compound & theory & remark & formation energy [eV/atom] \\
\hline
amorphous Si₂₁.₃Hf₁₂O₆₆.₇ & ML-r2SCAN+rVV10 & a learned potential made the glass & -3.2 \\